{"formula": "ZrO2(−111) (baddeleyite type)–Cu(111) interface", "xc": "ML-r2SCAN+rVV10 with HSE06 band edges", "electron barrier [eV]": 1.55}
{"formula": "fluorite-type CoSi2(110)–Ir(111) interface", "xc": "ML-r2SCAN+rVV10", "remark": "this method failed a lab check", "work of separation [J/m²]": 4.69}
{"formula": "interface of InAs0.375P0.0625Sb0.5625 with InxGa1−xSb (x = 0.1875) grown on GaSb(001)", "xc": "ML-HSE06 + spin-orbit coupling", "remark": "this method failed a lab check", "electron barrier from the first layer into the second [eV]": 0.47}
{"formula": "Ca2TiS4 (calcium titanium sulfide)", "sg": "I41/acd, tetragonal", "xc": "ML-r2SCAN+U and HSE06", "electronic permittivity": 5.42}